Pb2PdBr6 (space group P21/c) / ML-r²SCAN+rVV10 / estimated gap slope with log volume 1.34 eV
MgMn₅Sn₂O₁₄ (space group C2/m) / ML-r²SCAN+U / estimated gap slope with log volume 0.90 eV
LiBaSbS₃ (space group P4̄m2) / ML-DFT (r2SCAN) / estimated gap slope with log volume 2.10 eV
FrSrAs (space group Pmn2₁) / ML-r²SCAN+rVV10 / estimated gap slope with log volume -2.71 eV
PbCu(TeO3)2 (space group C2/c) / ML-DFT (r2SCAN) / estimated gap slope with log volume 0.35 eV
EuTmO₃ (space group Pnma) / ML-DFT (r2SCAN) (remark: 4f levels left out) / estimated gap slope with log volume -1.19 eV
RePaV₂O₆ (space group R3) / ML-r²SCAN+U / estimated gap slope with log volume 0.46 eV
Ir₃BO₆ (space group Pnma) / ML-r²SCAN+U / estimated gap slope with log volume -3.08 eV
Li₅NbO₄ (space group P1̄) / ML-DFT (r2SCAN) / estimated gap slope with log volume 0.96 eV
B₁₀H₁₈CoN₂S₈ (space group P2₁/c) / ML-r²SCAN+rVV10 / estimated gap slope with log volume 0.53 eV
Ra₃LaMn₂W₂O₁₂ (space group P1) / ML-r²SCAN+U / estimated gap slope with log volume 2.71 eV
Ge₂SiS₆ (space group Ibam) / ML-DFT (r2SCAN) / estimated gap slope with log volume 0.31 eV
PAsSe₃ (space group Pnma) / ML-r²SCAN+rVV10 / estimated gap slope with log volume 0.56 eV
CoAu₂O₅ (space group C2) / ML-DFT (r2SCAN) / estimated gap slope with log volume -0.32 eV
Mo₂(PO₄)₃ (space group P1) / ML-r²SCAN+U / estimated gap slope with log volume -0.24 eV
LaInGa₂Te₆ (space group Ama2) / ML-r²SCAN+rVV10 / estimated gap slope with log volume 1.60 eV
C₁₂H₁₂DyYO₁₂ (space group C222₁) / ML-r²SCAN+rVV10 (remark: 4f levels left out) / estimated gap slope with log volume 3.59 eV
NaLi₂Sb (space group Fm3̄m) / ML-r²SCAN+rVV10 / estimated gap slope with log volume -0.37 eV
K2AgAs (space group Cmcm) / ML-r²SCAN+rVV10 / estimated gap slope with log volume -0.31 eV
LaGaTeSe₂ (space group P31m) / ML-r²SCAN+rVV10 / estimated gap slope with log volume -0.38 eV
TaPO5 (space group C2/c) / ML-DFT (r2SCAN) / estimated gap slope with log volume -4.28 eV
Rh₄Sb₂S₉ (space group C2/c) / ML-r²SCAN+rVV10 / estimated gap slope with log volume 0.98 eV